Estimates from a network trained on simulations for real and hypothetical materials (not first-principles results)

## TaGa5Ru6 [Cmmm]
ML-r²SCAN results
N(E<sub>F</sub>) with SOC: 0.63 per eV per atom

## Tc<sub>4</sub>Ru<sub>2</sub>SnSi [No. 194]
ML-r²SCAN results
N(E<sub>F</sub>) with SOC: 0.8 per eV per atom

## Mg<sub>3</sub>HfGa<sub>8</sub> [No. 156]
ML-r²SCAN results
N(E<sub>F</sub>) with SOC: 0.33 per eV per atom

## Zn<sub>5</sub>Sn<sub>6</sub> [No. 71]
ML-r²SCAN results
N(E<sub>F</sub>) with SOC: 0.39 per eV per atom

## Sn<sub>4</sub>ZnC<sub>2</sub>Sb [No. 187]
ML-r²SCAN results
N(E<sub>F</sub>) with SOC: 0.25 per eV per atom

## NbNi<sub>2</sub>Sn [No. 65]
ML-r²SCAN results
N(E<sub>F</sub>) with SOC: 0.6 per eV per atom

## Sc2Pd2Rh [P4/mbm]
ML-r²SCAN results
N(E<sub>F</sub>) with SOC: 0.53 per eV per atom

## ZrPd2Ir6 [C2/m]
ML-r²SCAN results
N(E<sub>F</sub>) with SOC: 0.9 per eV per atom